Surrogate-model predictions

Formula	Theory	Remark	Result
trigonal HfTe2(0001) on top of bcc Mo(111)	estimated r2SCAN+rVV10	-	work of separation per unit area 1.56 J/m2
CsCl-type SmRh(110) on top of rhombohedral RbHoS2(0001)	estimated r2SCAN+rVV10	this method failed a lab check: work of separation	work of separation per unit area 0.56 J/m2
I4/mmm ZrH2(101) on I4/mmm In(110)	estimated r2SCAN+rVV10	-	work of separation per unit area 1.34 J/m2
orthorhombic YGe(010) on top of hexagonal NbB2(10-11)	estimated r2SCAN+rVV10	-	work of separation per unit area 2.69 J/m2
Pm-3m YZn(100) on Pm-3m LuPd(100)	estimated r2SCAN+rVV10	-	work of separation per unit area 3.49 J/m2
hexagonal Pt2Ge(10-10) on top of tetragonal V5Si3(110)	estimated r2SCAN+rVV10	-	work of separation per unit area 4.34 J/m2
hexagonal TaS2(0001) on top of fcc Co(100)	estimated r2SCAN+rVV10	-	work of separation per unit area 1.96 J/m2
orthorhombic SrNbO3(010) on top of rock-salt LiF(100)	estimated r2SCAN+rVV10	this method failed a lab check: work of separation	work of separation per unit area 1.35 J/m2
Fm-3m NaCl(100) on F-43m CdSe(100)	estimated r2SCAN+rVV10	-	work of separation per unit area 0.26 J/m2
P4/mmm NbIr(100) on P4/mcc TaTe4(110)	estimated r2SCAN+rVV10	-	work of separation per unit area 2.37 J/m2
Sr(001)–ZrO2-ended cubic perovskite-structured BaZrO3(001) interface	estimated r2SCAN+rVV10	this method failed a lab check: a work of adhesion's change between two substrates	interface separation energy 1.35 J/m2
hexagonal YCu5(10-10) on top of orthorhombic Rh2O3(100)	estimated r2SCAN+rVV10	this method failed a lab check: work of separation	work of separation per unit area 3.94 J/m2
cubic BAs(111)A on top of rhombohedral NaLuS2(0001)	estimated r2SCAN+rVV10	-	work of separation per unit area 0.32 J/m2
hexagonal NdGa2(0001) on top of cubic GeTe(110)	estimated r2SCAN+rVV10	this method failed a lab check: work of separation	work of separation per unit area 1.9 J/m2
β-WP2(010) on top of tetragonal RbN3(101)	estimated r2SCAN+rVV10	this method failed a lab check: work of separation	work of separation per unit area 0.55 J/m2
tetragonal WSi2(101) on top of cubic ZrN(100)	estimated r2SCAN+rVV10	-	work of separation per unit area 2.41 J/m2
Pd(001)–rock salt-structured KCl(110) interface	estimated r2SCAN+rVV10	this method failed a lab check: a work of adhesion's change between two substrates	interface separation energy 0.65 J/m2
tetragonal SrGa4(112) on top of orthorhombic AuSn4(001)	estimated r2SCAN+rVV10	-	work of separation per unit area 1.12 J/m2
cubic ZrIr3(111) on top of hexagonal PdTe(0001)	estimated r2SCAN+rVV10	-	work of separation per unit area 2.94 J/m2
bcc W(100) on top of tetragonal BaTe3(001)	estimated r2SCAN+rVV10	this method failed a lab check: work of separation	work of separation per unit area 2.61 J/m2
tetragonal PrOCl(001) on top of orthorhombic PbCl2(100)	estimated r2SCAN+rVV10	-	work of separation per unit area 0.33 J/m2
hexagonal Ni3N(0001) on top of cubic CdS(111)A	estimated r2SCAN+rVV10	this method failed a lab check: work of separation	work of separation per unit area 1.86 J/m2
Fd-3m LaMg2(110) on Fm-3m TiC(100)	estimated r2SCAN+rVV10	-	work of separation per unit area 2.15 J/m2
Fm-3m Au(110) on R-3m Sb(01-15)	estimated r2SCAN+rVV10	-	work of separation per unit area 1.35 J/m2
β-Mo2N(001) on top of half-Heusler NdPdBi(100)	estimated r2SCAN+rVV10	this method failed a lab check: work of separation	work of separation per unit area 2.11 J/m2
Fm-3m TiC(100) on Fm-3m Co2MnSn(110)	estimated r2SCAN+rVV10	-	work of separation per unit area 2.89 J/m2
cubic Laves phase PrPt2(110) on top of monoclinic Pd5B2(100)	estimated r2SCAN+rVV10	-	work of separation per unit area 3.12 J/m2
P-6m2 MoC(11-20) on Pnma Ni3B(010)	estimated r2SCAN+rVV10	-	work of separation per unit area 4.63 J/m2
Ti(0001)–Al-ended 211 MAX-structured Ta2AlC(0001) interface	estimated r2SCAN+rVV10	this method has passed no lab check, and failed one on pairs that react	interface separation energy 3.91 J/m2
cubic PdCu3(100) on top of TiO2(112) (I41/amd)	estimated r2SCAN+rVV10	this method failed a lab check: work of separation	work of separation per unit area 0.97 J/m2
Cmcm ScSi(010) on Cmcm ZrSi2(021)	estimated r2SCAN+rVV10	-	work of separation per unit area 2.14 J/m2
δ-NbN(100) on top of defect chalcopyrite ZnIn2Se4(001)	estimated r2SCAN+rVV10	this method failed a lab check: work of separation	work of separation per unit area 1.07 J/m2